# A fitted model's guesses for materials that may not exist

[ML-DFT (r2SCAN)] silver pyrotungstate (Ag2W2O7) [P21/c]: average lattice thermal conductivity κL at 300 K without isotope scattering (Boltzmann transport equation, r2SCAN) = 1.4 W m-1 K-1
[ML-DFT (r2SCAN)] Mn3Pd12Ge [P4/mmm], (112) surface: surface formation energy = 1.5 J m⁻²
[ML-DFT (r2SCAN)] Sr3Co gate on a-SiO2 (remark: a learned potential made the glass): ideal work of separation with unrelaxed surfaces = 2.7 J m⁻²
[ML-DFT (r2SCAN)] AlPd4Rh [P4/mmm]: bulk modulus = 188 GPa